Rough figures, taken from calculations and perturbed at random

When F at an O site next to a N interstitial in monoclinic HfO2 is calculated with approximate HSE06 (remark: F_O–N_i can rearrange into a lower defect), the transition level above valence band (+4/+3) is 0.67 eV.